{"compound": "Al4BaO7", "space_group": "Pmn2_1", "system": "point defect Co_Al, Δμ at the growth limit of lowest defect ΔH_f", "method": "ML-r2SCAN with HSE06 band edges", "remark": "further charges may be stable", "ΔH_f (E_F = E_VBM + E_g/2) [eV]": 0.7}
{"compound": "FeSe2", "space_group": "Pnnm", "system": "point defect Br_Se, Δμ at the growth limit of lowest defect ΔH_f", "method": "ML-r2SCAN with HSE06 band edges", "remark": "further charges may be stable", "ΔH_f (E_F = E_VBM + E_g/2) [eV]": 2.3}
{"compound": "MgTlSe2O7", "space_group": "Ama2", "system": "point defect V_Se, Δμ at the growth limit of lowest defect ΔH_f", "method": "ML-r2SCAN with HSE06 band edges", "remark": "further charges may be stable", "ΔH_f (E_F = E_VBM + E_g/2) [eV]": 4.3}
{"compound": "high-temperature BaGeO3", "system": "point defect Sb_Ge, Δμ at the growth limit of lowest defect ΔH_f", "method": "ML-r2SCAN with HSE06 band edges", "remark": "further charges may be stable", "ΔH_f (E_F = E_VBM + E_g/2) [eV]": 0.9}
{"compound": "ZnCdTe2", "space_group": "P3m1", "system": "vanadium dopant on a Cd site, Δμ at the growth limit of lowest defect ΔH_f", "method": "ML-r2SCAN+rVV10 with HSE06 band edges", "remark": "further charges may be stable", "ΔH_f (E_F = E_VBM + E_g/2) [eV]": 1.1}
{"compound": "Cs3La3CeS8", "space_group": "R-3m", "system": "La on Cs's site, in the growth that favours it most", "method": "ML-r2SCAN with HSE06 band edges", "remark": "further charges may be stable", "ΔH_f (E_F = E_VBM + E_g/2) [eV]": -0.1}
{"compound": "Nb2MoO14S2", "space_group": "P-1", "system": "point defect S_Mo, Δμ at the growth limit of lowest defect ΔH_f", "method": "ML-r2SCAN with HSE06 band edges", "remark": "further charges may be stable", "ΔH_f (E_F = E_VBM + E_g/2) [eV]": 1.8}
{"compound": "CaSiO3", "space_group": "C2/c", "system": "point defect F_i", "method": "an ML model of the study of a defect (r2SCAN, against HSE06's band edges, with one trapped carrier's self-interaction removed)", "remark": "further charges may be stable", "defect formation energy at mid-gap under the most favorable growth conditions [eV]": 0.7}